BaMgSb2 (P4/nmm) by ML-r²SCAN+rVV10 -> lowest plasma frequency ω_p 0.34 eV